Neural-network predictions for real and hypothetical materials (not simulated directly):

formula, functional, interface energy [J/m²]
ZrAs contact on ZnS(001), ML-r2SCAN meta-GGA, 0.0
PdSi contact on diamond(110), ML-r2SCAN meta-GGA, 3.9
SrGe contact on β-Ga2O3(010), ML-r2SCAN meta-GGA, -0.5
NbCr2 on diamond(110), ML-r2SCAN meta-GGA, 3.4
AuAl2 contact on In2AsP(001), ML-r2SCAN meta-GGA, 0.7
TaRu contact on CdS(10-10), ML-r2SCAN meta-GGA, 0.3
Zr on AlGaSb2(001), ML-r2SCAN meta-GGA, -0.7
NbB2 on GaAs(001), ML-r2SCAN meta-GGA, 1.4
TiGa3 contact on 3C-SiC(001), ML-r2SCAN meta-GGA, 2.1
PtGa2 contact on ZnTe(001), ML-r2SCAN meta-GGA, 0.8
FeNi contact on GaN(000-1), ML-r2SCAN meta-GGA, 2.8
Mg on AlN(10-10), ML-r2SCAN meta-GGA, 1.5
La2Sn5 contact on GaN(0001), ML-r2SCAN meta-GGA, 0.9
LaPd3 contact on InGaAs2(001), ML-r2SCAN meta-GGA, 0.0
W contact on Ge(110), ML-r2SCAN meta-GGA, 1.8
NiZn contact on AlAs(001), ML-r2SCAN meta-GGA, 1.0